# Surrogate-model predictions for real and hypothetical materials (not simulated directly)

Crystal  Symmetry  System  Method  Remark  Result
a-Si₀.₅₄As₀.₂₉Ga₀.₁₇  -  -  ML-r²SCAN+D3  a learned potential made the glass  energy of formation per atom -0.40 eV per atom
Fe₃GeO₆  R3̄, no. 148  -  ML-r²SCAN+U  -  predicted band gap 1.15 eV
β-AlGaO3/β-Al1.5In0.25Ga0.25O3 on β-Al0.5Ga1.5O3(−201)  -  -  an ML model of a dielectric-dependent hybrid+SOC  this method failed a lab check  valence band offset (β-AlGaO₃ relative to β-Al₁.₅In₀.₂₅Ga₀.₂₅O₃) -0.06 eV
interface of GeSn (Sn content 3.125%) with In₀.₅Al₀.₂₅Ga₀.₂₅P grown on Ge(110)  -  -  ML-HSE06+SOC  this method failed a lab check  conduction band offset (In₀.₅Al₀.₂₅Ga₀.₂₅P relative to Ge₀.₉₆₈₇₅Sn₀.₀₃₁₂₅) 0.36 eV
Sn3Te2S  Pnma  (310) surface  ML-r²SCAN+rVV10  -  surface energy 0.32 J/m²
Pd₃Sn in contact with aluminum nitride (101̄0)  -  -  ML-r2SCAN meta-GGA  -  interfacial energy γ 2.27 J/m²
ErAu₂ in contact with cadmium telluride (110)  -  -  ML-r2SCAN meta-GGA  -  interfacial energy γ 0.19 J/m²
PbZnY₂(012) surface  P2₁/m, no. 11  -  ML-r²SCAN+rVV10  -  surface energy 1.15 J/m²
AlFeTlF₆  C2, no. 5  -  ML-r²SCAN+U  -  hole effective mass 48 m_e
CoFe₂In₁₀Ca₈Sr  Pmmn, no. 59  -  ML-r2SCAN meta-GGA  -  heat of formation -0.39 eV per atom
PbHgSr₂Cl₇F₇  Pnma, no. 62  -  ML-r²SCAN+rVV10  -  shear modulus 12.6 GPa
ZnTl₂O₂  C2/c, no. 15  Zn and O on each other's sites, charge: 0  ML-r2SCAN meta-GGA  -  energy cost of swapping two nearby atoms 4.94 eV
single-layer arsenene supported on gold(110)  -  -  ML-r²SCAN+rVV10  -  rigid work of separation 1.00 J/m²
WCa₂TeO₈(110) surface  Pnc2, no. 30  from the bulk band edges  ML-r2SCAN meta-GGA  -  valence band maximum below the vacuum level 7.13 eV
cubic FeNi₃(111) grown on tantalum nitride (101̄0) [P6̄m2]  -  -  ML-r²SCAN+rVV10  this method failed a lab check  interface separation energy 2.95 J/m²
a-SiH (atomic ratio Si:H = 89:11, density 2.729 g/cm³)  -  -  ML-r²SCAN+rVV10  a learned potential made the glass  ΔE_form 0.29 eV per atom
Pt₂Ni₉Nb  P4/mmm, no. 123  Pt and Nb on each other's sites, charge: 0  ML-r2SCAN meta-GGA  -  energy cost of swapping two nearby atoms 0.34 eV
ScPSe₂S₂(111̄) surface  C2, no. 5  from the bulk band edges  ML-HSE06 hybrid DFT  -  valence band maximum below the vacuum level 6.71 eV
amorphous Ge34Sb35Se31  -  -  ML-r²SCAN+rVV10  a learned potential made the glass  tensile modulus 33.8 GPa
SmAuTl  P63/mmc  -  ML-r2SCAN meta-GGA  4f levels left out  predicted band gap 0.00 eV
Mg₄CeLa₄P₂O₁₇  P1̄, no. 2  -  ML-r²SCAN+U  without LO-TO splitting  highest phonon wavenumber at q = 0 (without LO–TO splitting) 920 cm⁻¹
S₃Te(110) surface  P4/mmm, no. 123  -  ML-r²SCAN+rVV10  -  surface energy 0.15 J/m²
CuCrAlGe  F-43m  -  ML-r²SCAN, quasi-harmonic to first order  -  average linear CTE at 300 K (r2SCAN) 19.9 10⁻⁶/K
BeTcTi₂  P4/mmm, no. 123  -  ML-r2SCAN meta-GGA  -  bulk modulus B 165 GPa
Sc6Cd4Bi5Te5  I-4  -  ML-r2SCAN meta-GGA  -  predicted band gap 0.00 eV
Sc₃CoC₄ in contact with In₂AsP(001)  -  -  ML-r2SCAN meta-GGA  -  interfacial energy γ -0.40 J/m²
Mn₂FeO₃(001) surface  C2/m, no. 12  -  ML-RPBE  -  E_ads(C) from RPBE 3.65 eV
hexagonal lithium peroxide (112̄0) deposited on polar orthorhombic zirconia(210)  -  -  ML-r²SCAN+rVV10 with HSE06 band edges  -  valence band offset (LiO relative to ZrO₂) 0.33 eV
Zn2GeN2  P1  (111) surface  ML-r2SCAN meta-GGA  -  WF 4.49 eV
ScWSi2  Pnma  (102) surface  ML-r2SCAN meta-GGA  -  surface energy 1.92 J/m²
MoMn3B4  Pm  -  ML-r2SCAN meta-GGA  -  predicted band gap 0.00 eV
CuCeH₄  Ama2, no. 40  -  ML-r2SCAN meta-GGA  -  predicted band gap 0.00 eV